Values estimated by a neural network for materials that may not exist:

## La2Ir3PtSi4 in P-4m2, no. 115
ML-r2SCAN meta-GGA results
elastic constant C44: 87.8 GPa

## Ti3CuAu2 in I4/mmm, no. 139
ML-r2SCAN meta-GGA results
D_calc: 10.4 g/cm^3

## MgZnS2 in Pa-3, no. 205, neutral S vacancy defect (Vac_S), S-rich conditions
ML-r2SCAN meta-GGA results
defect formation energy (no ionic relaxation): 4.71 eV

## AgRb2GaF6 in R-3m, no. 166
ML-r2SCAN meta-GGA results
CB1–CB2 separation: 3.19 eV

## Hg6Mg7F26 in Immm, no. 71
ML-r2SCAN meta-GGA results
F_vib(1000 K): -299 meV atom⁻¹

## LaOI in P4/nmm
ML-r2SCAN meta-GGA results
E_g (r2SCAN, no SOC): 3.91 eV

## F2MgAl7 in P-4m2, no. 115
ML-r2SCAN meta-GGA results
bulk-to-shear modulus ratio: 2.52

## Ba2MgSO6 in Fm-3m, no. 225
ML-r2SCAN meta-GGA results
VB1–VB2 splitting: 0.000 eV